We used a machine-learned model to estimate what the named method would give for every value below; these are not calculations or measurements. Some random noise has been added.

Note that the estimated r2SCAN+rVV10 work of separation (relaxed separated slabs minus the joined interface, per unit area, with the impurity on its preferred side) for the Cu (001)-on-Ta-terminated TaB2 (0001) interface carrying a sheet density of 1.4e15 Al atoms per cm² (remark: this method has passed no lab check, and failed one on pairs that react) is about 3.81 J m⁻².
The entry for vanadium on Si's site next to interstitial C in zinc-blende SiGe (F-43m, an ordered alloy) records the estimated HSE06 hybrid DFT binding energy (neutral pair from neutral constituents, energy released on pairing) as about 2.5 eV.
The estimated HSE06 hybrid DFT prediction for the binding energy Eb (neutral defects, isolated defects minus complex) of Co on Be's site next to interstitial Li in wurtzite BeO (P63mc) is about 1.8 eV.
If you need the total binding energy for a monovacancy with three As and one Bi substituted in its first shell in germanium (remark: all defects neutral), estimated HSE06 hybrid DFT gives 6.28 eV.
With exchange and correlation described by estimated r2SCAN+rVV10, the relaxed work of adhesion for Cr (110) on ZnO (10-10) with O at an areal density of 11.9 nm^-2 trapped beneath the film (remark: this method failed a lab check: a work of adhesion's change between two substrates) is about 0.8 J m⁻².
